ML estimates for real and hypothetical materials:

1. monoclinic V₂Co₈Ge (space group C2/m): ML-r2SCAN plasma energy 2.60 eV